Estimates, from a fitted model

compound | ML-estimated band gap [eV]
Pb(RuO3)2: 0.34
In0.77Cu1.23Se2.01: 0.9
Ho0.1Ba3Gd1.9P4Se16: 2.3
monoclinic Mg6S5O (C2/m): 4.9
Al4Te5: 1.9
CdNaP: 1.1
ZnS0.92O0.08: 3.3
Bi0.82Sb1.18Te3: 0.15